A fitted model's guesses (not calculations):

crystal; symmetry; functional; remark; result
InPtAu10 intermetallic; Cmmm; ML-DFT-PBEsol; -; intrinsic resistivity at 300 K 7.8 μΩ·cm
In0.6875Al0.3125As0.625P0.375/Ga0.9375In0.0625As heterojunction on a (001) In0.375Ga0.625As substrate; -; ML-HSE06+SOC; this method failed a lab check; E_v(In0.6875Al0.3125As0.625P0.375) - E_v(In0.0625Ga0.9375As) -0.35 eV
(Gd,Po)O_x-inserted amorphous SiO2/HfO2 (inserted cations: 50% Gd, 50% Po); -; ML-DFT-r2SCAN; "a learned potential made the glass; this method failed a lab check; the HfO2 is largely crystalline"; V_t shift -0.747 V
Rh4Fe4ZnNb4Ta; P-3m1; ML-DFT-r2SCAN; -; bare plasma frequency ω_pl 2.40 eV